formula, space group, functional, formation energy from the elements [eV per atom]
LaSmRuO5, P-1, ML-r2SCAN, -2.8